Estimated by a model fitted to DFT

With estimated HSE06, we obtain for Mg at a site normally held by Sn with one La atom in place of a host Sn atom as its nearest neighbour in rutile SnO2 (remark: shallow levels aren't counted) a 0/-1 ionization level above the VBM of 1.19 eV. Calculations on Be replacing a B atom paired with Cu in place of one B atom in BN (F-43m) with ML-HSE06 (remark: shallow levels aren't counted) yield a ε(-1/-2) referenced to the valence band edge of 2.03 eV. With ML-predicted HSE06, we obtain for Si occupying one C site immediately neighbouring one Zr atom in place of a host Si atom in 4H-SiC (P63mc) (remark: shallow levels aren't counted) a ε(+1/0) above the valence band maximum of 0.8 eV. Calculations on one W atom in place of a host Al atom adjacent to the Sn_Al substitutional defect in alpha-Al2O3 with estimated HSE06 (remark: shallow levels aren't counted) yield a thermodynamic charge transition level (-2/-3) from the valence band of 7.63 eV.